KRb2InBr2Cl4 (P-1); ML-DFT-HSE06; predicted E_g 4.54 eV
HfGeO4(001)–Re(0001) interface; ML-r2SCAN+rVV10 with HSE06 band edges; Schottky barrier height for electrons 2.11 eV